ML-r²SCAN with HSE06 band edges predicts that a Sr5Si3 contact to AlGaN2(0001) (remark: this method failed a lab check) has a Schottky barrier Φ_n of 0.85 eV. ML-r2SCAN gives V3C (Immm) a heat of formation of -0.38 eV atom⁻¹. ML-r²SCAN+rVV10 gives orthorhombic LaYO3(100) on top of SiO2(101) (I-42d) (remark: this method failed a lab check) a W_sep of 2.77 J/m^2. ML-r²SCAN+rVV10 with HSE06 band edges predicts that Ba at the Si position in GeSiS3 (No. 14) (Δμ at the growth limit of lowest defect ΔH_f) (remark: further charges may be stable) has an energy of defect formation with the Fermi level at the gap centre of 3.10 eV. ML-r²SCAN with HSE06's shift predicts that a-Si0.87B0.08La0.05O1.092N0.562 (remark: a learned potential made the glass; this method failed a lab check) has a predicted Tauc optical gap of 5.32 eV. ML-r²SCAN+rVV10 gives C9H10HoNO9 (No. 2) a conduction-band effective mass of 7.4 m_0. ML-r2SCAN predicts that amorphous Te61Ti36Ta3 oxide (remark: a learned potential made the glass) has a total dielectric constant (electronic + ionic) of 24.1. ML-r2SCAN gives NaSc2CrS5 (C2/m) an isotopically pure average lattice thermal conductivity at room temperature (r2SCAN, BTE) of 2.88 W/(m K). ML-PBEsol predicts that Sc53Sr (No. 221) has a bulk modulus K of 54 GPa. an ML model of a dielectric-dependent hybrid + spin-orbit coupling gives SrHf0.5Ti0.5O3/KTa0.5Nb0.5O3, pseudomorphic on BiScO3(001) (remark: this method failed a lab check) a valence band discontinuity ΔE_v (positive if higher in SrHf0.5Ti0.5O3) of -0.23 eV. an ML model of a dielectric-dependent hybrid + spin-orbit coupling predicts that SrTi0.25Ge0.75O3/KTaO3 on BaZrO3(001) (remark: this method failed a lab check) has a conduction band discontinuity ΔE_c (positive if higher in KTaO3) of 0.07 eV. ML-r2SCAN predicts that amorphous 58SnO2–22MgO–11ZnO–9PbO (mol%) (remark: a learned potential made the glass) has a total dielectric constant (electronic + ionic) of 14.7. ML-HSE06 with spin-orbit coupling where it matters, averaged at 300 K, over all directions predicts that AlCa3Na3P4 (No. 186) has a direction-averaged hole mass from HSE06 of 0.61 m_0. ML-r2SCAN gives SrRb2P4O12 (No. 1) a heat of formation of -2.59 eV atom⁻¹. ML-r2SCAN gives S dissolved in Al at 750 K a grain-boundary segregation free energy ΔG_seg of -1.03 eV. ML-r²SCAN+rVV10 gives the W(110)/bixbyite-type In2O3(110) interface (remark: this method failed a lab check) a W_sep of 2.63 J/m^2.